ML-r²SCAN gives a-Si-La-O (cation ratio Si:La = 81:19) (remark: a learned potential made the glass) a formation energy of -3.1 eV/atom.